Estimates, from a fitted model

ML-estimated Young's modulus [gigapascals]:
yttrium iron aluminum silicide Y$_{0.54}$Fe$_{0.3}$Al$_{0.048}$Si$_{0.112}$ | 93
ScC$_{0.4}$N$_{0.6}$ | 304
intermetallic Fe$_{0.25}$Os$_{0.75}$ | 543
lanthanum aluminum silicide LaAl$_{0.56}$Si$_{1.44}$ | 119
intermetallic NbTiMg | 106
Mn$_{2}$B$_{2}$Rh | 276
Ni1.26PdGa1.74 | 149
intermetallic VInAu$_{5}$ | 90
Sn2P3 | 75
CaN10P6 | 202
nickel tin germanide Ni$_{3}$SnGe$_{2}$ | 151
CeRuSi$_{0.2}$Sn$_{2.8}$ | 103
ErH3Se3 | 36.2
CuBiSe$_{0.99}$Ti$_{0.01}$O | 79
intermetallic Pt$_{1.51}$Rh$_{2.49}$ | 315
cubic zirconium tantalum carbide Zr$_{0.2}$Ta$_{0.8}$C$_{0.94}$ [Fm$\bar{3}$m] | 496
gallium platinum nitride GaPt$_{3}$N | 170
Mg$_{3}$PAs | 93
NdNi2P2 [P4/nmm] | 204
Na2Ge1.8Si0.2O5 | 75
cubic intermetallic TiVFe [Im$\bar{3}$m] | 176
intermetallic SnIn$_{0.16}$Ni$_{4.84}$ | 184
intermetallic AlSn$_{2}$ | 66
intermetallic RbMn$_{2}$Rh$_{2}$ | 59
titanium hafnium nitride Ti$_{0.62}$Hf$_{0.38}$N | 435
cerium carbide CeC | 103
Nb0.57Ni2.43 | 250
erbium iridium sulfide Er$_{2}$Ir$_{2}$S$_{7}$ | 128
Hf0.99Zr0.01CoSb | 209
Si$_{2}$F | 77
H$_{3}$Tb | 128
C$_{7}$H$_{6}$N$_{4}$Zn$_{0.4}$Mn$_{0.6}$ | 21.1